According to ML-r2SCAN, Al with Ir in solid solution (500 K) has a free energy of grain boundary segregation of -0.63 eV.
At the ML-r2SCAN level, P in Cu at 650 K shows a free energy of grain boundary segregation of -0.85 eV.
According to ML-r2SCAN, W with As in solid solution (800 K) has a free energy of grain boundary segregation of -1.83 eV.
According to ML-r2SCAN, Co with V in solid solution (900 K) has a free energy of grain boundary segregation of -0.17 eV.